CdDyKTe3 (space group Cmcm), (011) face, from the bulk band edges by ML-r²SCAN+rVV10 (remark: 4f levels left out) -> electron affinity 3.3 eV
CF6V (space group R-3), (11-20) face, from the bulk band edges by ML-HSE -> electron affinity 4.8 eV